# Surrogate-model predictions for known or invented materials

GeS monolayer contacted by Au (111) by ML-r2SCAN+rVV10 with HSE06 band edges (remark: this method failed a lab check) -> electron barrier 1.27 eV
Ca6AlZnHg2Sb2Se15 (P-4m2) by ML-DFT (r2SCAN) (remark: without LO-TO splitting) -> highest zone-center phonon frequency 329 cm-1
Zr₁₂PtC₈Te₈ (R3̄m), (0001) slab by ML-DFT (r2SCAN) -> adsorption energy of F by r2SCAN 0.95 eV
YMnGa₄ (P3̄m1) by ML-DFT (r2SCAN) -> plasma frequency 3.76 eV
BaReIrB₂ (I4̄m2), (0 0 1) slab by ML-DFT (r2SCAN) -> surface energy 0.78 J/m2
crystalline Ru3Pt on amorphous Al2O3 with 2 O/nm² between them by ML-DFT (r2SCAN) (remark: a learned potential made the glass) -> unrelaxed work of separation 1.37 J/m²
Zr₂Co contact on InP (001) by ML-r2SCAN with HSE06 band edges (remark: this method failed a lab check) -> electron barrier 0.23 eV
NbGe₂ contact on ZnO (0001) by ML-r2SCAN with HSE06 band edges (remark: this method failed a lab check) -> electron barrier -0.47 eV
Ta (Im-3m), dilute Zr solute by ML-DFT (r2SCAN) -> heat of solution from its element 0.67 eV
TiAl(101) on Ti-ended Ti3SiC2(0001) (312 MAX structure) by ML-r2SCAN+rVV10 (remark: this method failed a lab check) -> work of separation 4.10 J/m²
amorphous Hf61Mg39 oxide by ML-r2SCAN+rVV10 (remark: a learned potential made the glass) -> density 7.67 g/cm³
glassy Se-As-Te-Ge (30 at.% As, 18 at.% Te and 8 at.% Ge, balance Se) by ML-r2SCAN+D3 (remark: a learned potential made the glass) -> formation energy -0.02 eV/atom
RbKCuP (Pnma) by ML-r2SCAN and r2SCAN+rVV10 -> electronic permittivity 5.62
In0.6875Ga0.3125Sb/Al0.6875Ga0.3125Sb on In0.875Ga0.125Sb(001) by ML-HSE06 + SOC (remark: this method failed a lab check) -> electron barrier from the first layer into the second 0.63 eV
Sr₂Ni₄Rh₃Sn (P4̄m2) by ML-DFT (r2SCAN) -> plasma frequency 2.87 eV
RhPd₄Au (C2/m) by ML-DFT (r2SCAN) (remark: without LO-TO splitting) -> highest zone-center phonon frequency 213 cm-1
Pm-3m ZrRh3(110) on R-3m Al4C3(0001) by ML-r2SCAN+rVV10 (remark: this method failed a lab check) -> work of separation 2.56 J/m²
Fm-3m SrCl2(111) on Cmc21 Si2N2O(110) by ML-r2SCAN+rVV10 (remark: this method failed a lab check) -> work of separation 0.91 J/m²
RbCoP₃O₉ (R3̄c) by ML-hybrid DFT (HSE06) -> electronic permittivity 2.45
CuZn (110) in contact with MgGa₂O₄ (001) by ML-r2SCAN+rVV10 (remark: this method failed a lab check) -> work of separation 0.70 J/m²
chromic anhydride (P2₁/c) by ML-HSE06+D3 -> estimated band gap 3.43 eV
Cu₂ZnSiTe₄ (I4̄2m) by ML-HSEsol -> static dielectric constant 11.0
titanium (P6₃/mmc), single scandium impurity atom by ML-DFT (r2SCAN) -> heat of solution from its element 0.44 eV
crystalline HfNbN₂ gate electrode on a-Al₂O₃, with 2 O/nm² at the interface by ML-DFT (r2SCAN) (remark: a learned potential made the glass) -> unrelaxed work of separation 3.56 J/m²
MgAl3PTe4 (P1) by ML-r2SCAN and r2SCAN+rVV10 -> static dielectric constant 9.1
Na₃UN₃ (I4/mcm), N self-interstitial by ML-hybrid DFT (HSE06) (remark: further charges may be stable) -> transition level above valence band (0/-1) 1.52 eV
Os contact on Ga₂AsP (110) by ML-DFT (r2SCAN) -> interface energy 1.81 J/m²
SrTeSe₂ (Pm), Br substitutional on Se by ML-hybrid DFT (HSE06) (remark: further charges may be stable) -> transition level above valence band (+1/0) 0.95 eV
amorphous SiO₂/HfO₂ gate stack with 75% Al–25% Ag oxide dipole layer by ML-DFT (r2SCAN) (remark: a learned potential made the glass; this method failed a lab check; the HfO2 is largely crystalline) -> threshold shift -0.351 V
Cu₂SiS₃ (010) deposited on GaP (100), fit 2 by ML-r2SCAN+rVV10 with HSE06 band edges -> valence offset (film less substrate) 0.05 eV
lithium selenogallate (I4̄2d), Li vacancy migration, ion charge: 1, path: the easiest by ML-HSE06 on a learned potential's paths -> migration barrier 0.58 eV
largely disordered AlBa gate electrode on a-ZrO₂ by ML-DFT (r2SCAN) (remark: a learned potential made the glass) -> unrelaxed work of separation 2.61 J/m²